Surrogate-model predictions

HfO2 (space group Pca21), Be on Hf's site next to interstitial Be | ML-estimated DFT-HSE06 | binding energy (positive if they attract) (Be_Hf(-2) + Be_i(0) → Be_Hf–Be_i(-2)): 0.95 eV
ordered Hf0.5Zr0.5O2 (space group Pc), selenium at the oxygen position complexed with titanium at the hafnium position, long-range-ordered alloy | ML-estimated DFT-HSE06 | binding energy (positive if they attract) (between neutral defects): 0.74 eV
2H-WSe2 (space group P63/mmc), interstitial Be next to interstitial Cu | ML-predicted DFT-HSE06 | binding energy (positive if they attract) (Be_i(+1) + Cu_i(+1) → Be_i–Cu_i(+2)): -0.23 eV
monoclinic Ga2O3, calcium at the gallium position complexed with sodium at the gallium position | ML-estimated DFT-HSE06 | binding energy (positive if they attract) (Fermi level at mid-gap): -0.78 eV
wurtzite GaN, fluorine in an interstitial position complexed with manganese in an interstitial position | ML-DFT-HSE06 | binding energy (positive if they attract) (Fermi level at the valence band's top): 0.24 eV
diamond cubic Si (space group Fd-3m), copper in an interstitial position complexed with nitrogen in an interstitial position | ML-estimated DFT-HSE06 | binding energy (positive if they attract) (Fermi level at the valence band's top): 0.27 eV
HfSiO4 (space group I41/amd), Sn on Hf's site next to Y on Hf's site | ML-predicted DFT-HSE06 | binding energy (positive if they attract) (Sn_Hf(0) + Y_Hf(-1) → Sn_Hf–Y_Hf(-1)): 0.02 eV
zinc-blende CSi, boron at the silicon position complexed with selenium at the silicon position | surrogate DFT-HSE06 | binding energy (positive if they attract) (Fermi level at mid-gap): 1.06 eV
alpha-quartz O2Si, fluorine at the oxygen position complexed with potassium in an interstitial position | ML-estimated DFT-HSE06 | binding energy (positive if they attract) (Fermi level at the conduction band's bottom): 0 eV
InGaZnO4 (space group P2/m), W on Zn's site next to interstitial K, an ordered alloy | estimated DFT-HSE06 | binding energy (positive if they attract) (W_Zn(+3) + K_i(+1) → W_Zn–K_i(+4)): -1.02 eV
monoclinic ZrO2 (space group P21/c), As on O's site next to Sc on Zr's site | ML-DFT-HSE06 | binding energy (positive if they attract) (As_O(-1) + Sc_Zr(-1) → As_O–Sc_Zr(-2)): -0.1 eV
theta-Al2O3 (space group C2/m), sulfur at the oxygen position complexed with nickel in an interstitial position | surrogate DFT-HSE06 | binding energy (positive if they attract) (between neutral defects): 0.44 eV
C (space group Fd-3m), substitutional silicon dopant complexed with the carbon self-interstitial | surrogate DFT-HSE06 | binding energy (positive if they attract) (Fermi level at the valence band's top): 1.29 eV
2H-S2W (space group P6_3/mmc), chlorine at the sulfur position complexed with gallium at the tungsten position | estimated DFT-HSE06 | binding energy (positive if they attract) (between neutral defects): 2.11 eV
zinc-blende GaSb (space group F-43m), gallium-on-antimony antisite defect complexed with zirconium at the gallium position | ML-predicted DFT-HSE06 | binding energy (positive if they attract) (Ga_Sb(-2) + Zr_Ga(+1) → Ga_Sb–Zr_Ga(-1)): 0.77 eV
h-BN (space group P6_3/mmc), carbon at the boron position complexed with nickel in an interstitial position | surrogate DFT-HSE06 | binding energy (positive if they attract) (C_B(0) + Ni_i(-1) → C_B–Ni_i(-1)): 2.14 eV